Estimates, from a fitted model

ML-estimated Young's modulus [gigapascals]
YbGe2.7Au1.3 is 73
Eu₂.₃Lu₀.₇AuO₆ is 150
Fe₂NbGe₄ is 220
YSiB₂ is 260
Zr₀.₈Li₂Sn₂.₂ is 90
Mn₀.₉₄Nb₀.₀₆As is 100
Sc4Ge3 is 130
Hf0.03V0.97Se (Fm-3m) is 120
TiHf₄SC₄ is 360
GeRu₃ is 280
Ti₂AlZr is 110
TlBMo is 180
GdLiF₄ is 90
Mn₀.₇₇₃₃Fe₀.₁₅₄₆Ni₀.₀₃₈₇Ga₀.₃₃₃₃ is 160
PbAu₅ is 61
NaGe₀.₇₅Si₀.₂₅ is 29